Surrogate-model predictions

Q: What does surrogate r2SCAN+rVV10 give for lanthanum oxyselenide (0001)/SrMg2N2(10-11)?
A: The work of separation is 0.75 J/m².

Task: estimate the surrogate r2SCAN+rVV10 result for gold(111)/sodium oxide (111) (remark: this method failed a lab check: work of separation).
Answer: work of separation 0.68 J/m²

Q: What does surrogate r2SCAN+rVV10 give for nickel(111)/copper dialuminide (101)?
A: The work of separation is 3.63 J/m².

Task: estimate the surrogate r2SCAN+rVV10 result for cobalt monosilicide (100)/vanadium(110).
Answer: work of separation 4.9 J/m²